## monoclinic Sb2Te3 [#14]
ML-r2SCAN+rVV10 results
mean phonon frequency: 93 cm-1

## tetragonal HoRh2Si2 [#139]
ML-r2SCAN results
interband ε2 (2 eV): 17.1

## ZrSc3Co12Ge8 [C2/m]
ML-r2SCAN results
colour CIELAB (L*): 76.3

## La2TeS2 [I-42d]
ML-r2SCAN+SOC results
valence spin splitting: 0.00 meV

## trigonal Y9Ga3N2 [#164]
ML-r2SCAN results
elastic constant (C11): 135 GPa

## rhombohedral CoTeO3 [#148]
ML-r2SCAN+U results
distance to the next valence band of its spin: 0.012 eV

## monoclinic Sc2Ni6Ge [#12]
ML-r2SCAN results
sunlight absorbed by an opaque piece: 37.5 %

## trigonal Ca2AlBi3O8 [#150]
ML-r2SCAN results
strongest infrared line's intensity: 2034 km/mol